# Values estimated by a neural network for materials that may not exist

ML-DFT (r2SCAN) predicts that SnPt$_{15}$Ni$_{4}$ (space group P4/mmm) has an E$_{coh}$ with spin-orbit coupling of 5.06 eV/atom. ML-r²SCAN+rVV10 gives Bi3AuS2 (space group Cmcm) an E$_{coh}$ with spin-orbit coupling of 2.78 eV/atom. ML-DFT (r2SCAN) predicts that Au$_{2}$Ag$_{3}$Mn$_{2}$ (space group Cmmm) has an E$_{coh}$ with spin-orbit coupling of 3.35 eV/atom. ML-r²SCAN+rVV10 gives NaSbH2Cl8 (space group C2/m) an E$_{coh}$ with spin-orbit coupling of 2.59 eV/atom. ML-DFT (r2SCAN) predicts that Ca$_{8}$Si$_{4}$Ni$_{3}$Au$_{9}$ (space group Pmm2) has an E$_{coh}$ with spin-orbit coupling of 4.05 eV/atom. ML-DFT (r2SCAN) predicts that NaBiWO$_{8}$S (space group I$\bar{4}$) has an E$_{coh}$ with spin-orbit coupling of 4.81 eV/atom. ML-DFT (r2SCAN) predicts that YBaCsP$_{2}$O$_{4}$ (space group P$\bar{1}$) has an E$_{coh}$ with spin-orbit coupling of 5.37 eV/atom. ML-DFT (r2SCAN) gives PtPd$_{3}$Ga$_{2}$Al$_{6}$Li$_{8}$ (space group P4/mbm) an E$_{coh}$ with spin-orbit coupling of 3.41 eV/atom. ML-DFT (r2SCAN) predicts that Hf$_{3}$Ge$_{2}$ (space group P4/mbm) has an E$_{coh}$ with spin-orbit coupling of 5.90 eV/atom. ML-r²SCAN+rVV10 predicts that Y$_{3}$SrTe$_{3}$I$_{2}$ (space group P3m1) has an E$_{coh}$ with spin-orbit coupling of 4.26 eV/atom. ML-DFT (r2SCAN) predicts that Sn$_{2}$Ca$_{8}$Sb (space group C2/m) has an E$_{coh}$ with spin-orbit coupling of 2.89 eV/atom. ML-DFT (r2SCAN) predicts that GaZnCsF$_{6}$ (space group Imma) has an E$_{coh}$ with spin-orbit coupling of 4.08 eV/atom. ML-DFT (r2SCAN) gives InMg$_{14}$Ca (space group Amm2) an E$_{coh}$ with spin-orbit coupling of 1.81 eV/atom. ML-DFT (r2SCAN) predicts that MgAl6Bi (space group C2/m) has an E$_{coh}$ with spin-orbit coupling of 2.94 eV/atom. ML-r²SCAN+rVV10 gives CaTlSrTe3 (space group P21/m) an E$_{coh}$ with spin-orbit coupling of 3.41 eV/atom. ML-r²SCAN+rVV10 gives PbNaOBr (space group P4/nmm) an E$_{coh}$ with spin-orbit coupling of 3.25 eV/atom. ML-DFT (r2SCAN) gives La2Rh2AgSi3 (space group Amm2) an E$_{coh}$ with spin-orbit coupling of 5.31 eV/atom. ML-DFT (r2SCAN) predicts that Ir$_{3}$Rh$_{2}$Cr$_{4}$ (space group C2/m) has an E$_{coh}$ with spin-orbit coupling of 5.04 eV/atom. ML-DFT (r2SCAN) predicts that Bi$_{2}$Ti (space group R$\bar{3}$) has an E$_{coh}$ with spin-orbit coupling of 2.89 eV/atom. ML-DFT (r2SCAN) gives Lu3CuO5 (space group R-3) an E$_{coh}$ with spin-orbit coupling of 6.57 eV/atom. ML-DFT (r2SCAN) predicts that Sr2Cu2SAs (space group P-6m2) has an E$_{coh}$ with spin-orbit coupling of 3.95 eV/atom. ML-r²SCAN+rVV10 predicts that AsInSbTe$_{3}$ (space group P2$_{1}$/m) has an E$_{coh}$ with spin-orbit coupling of 2.65 eV/atom. ML-DFT (r2SCAN) predicts that Ta$_{18}$Sn$_{3}$Ge$_{5}$Au$_{3}$C$_{6}$ (space group P$\bar{3}$) has an E$_{coh}$ with spin-orbit coupling of 6.70 eV/atom. ML-DFT (r2SCAN) gives ordered W$_{0.5}$Mo$_{0.5}$RhP$_{2}$ (space group P$\bar{6}$m2) an E$_{coh}$ with spin-orbit coupling of 5.31 eV/atom.